Surrogate-model predictions

crystal  method  remark  result
Pt(110)/RuAs2(010) junction  surrogate r2SCAN+rVV10  this method failed a lab check: work of separation  work of separation (WoS) 2.9 J/m2
Al(111)/Si-terminated CoSi(111)  surrogate r2SCAN+rVV10  this method has passed no lab check, and failed one on pairs that react  interfacial cleavage energy 3.08 J/m2
Y(0001)/Y2Si2O7(110)  surrogate r2SCAN+rVV10  this method failed a lab check: a work of adhesion's change between two substrates  interfacial cleavage energy 1.42 J/m2
Tl(0001) on Si3N4(10−10) (α-silicon nitride structure)  surrogate r2SCAN+rVV10  this method failed its lab check  interfacial cleavage energy 1.08 J/m2
LiTa3O8(110)/polar orthorhombic ZrO2(110) junction  surrogate r2SCAN+rVV10  -  work of separation (WoS) 1.12 J/m2
P63/mmc Ta4AlC3(0001) on P63mc AlN(0001)B  surrogate r2SCAN+rVV10  this method failed a lab check: work of separation  work of separation (WoS) 4.16 J/m2
P42/mnm Bi2MgO6(100) on R-3m B(01-12)  surrogate r2SCAN+rVV10  -  work of separation (WoS) 4.78 J/m2
AlO2H(100)/NdOCl(001) junction  surrogate r2SCAN+rVV10  -  work of separation (WoS) 0.32 J/m2
Nb(100)/Ca3AsN(100) junction  surrogate r2SCAN+rVV10  this method failed a lab check: work of separation  work of separation (WoS) 1.66 J/m2
Pd3Sn(110)/ScSi(111) junction  surrogate r2SCAN+rVV10  -  work of separation (WoS) 3.22 J/m2
Ir2P(110)/ScAl3(111) junction  surrogate r2SCAN+rVV10  -  work of separation (WoS) 3.86 J/m2
VB2(10-12)/Ca4Bi2O(001) junction  surrogate r2SCAN+rVV10  this method failed a lab check: work of separation  work of separation (WoS) 1.49 J/m2
P63/mmc Cr2AlC(0001) on I-42d CuAlS2(103)  surrogate r2SCAN+rVV10  this method failed a lab check: work of separation  work of separation (WoS) 2.83 J/m2
Mo2N(001)/WC(10-10) junction  surrogate r2SCAN+rVV10  -  work of separation (WoS) 4.23 J/m2
R-3c FeBO3(10-11) on Fd-3m Ge(110)  surrogate r2SCAN+rVV10  -  work of separation (WoS) 1.2 J/m2
CrN(100)/CaH2(001) junction  surrogate r2SCAN+rVV10  -  work of separation (WoS) 1.25 J/m2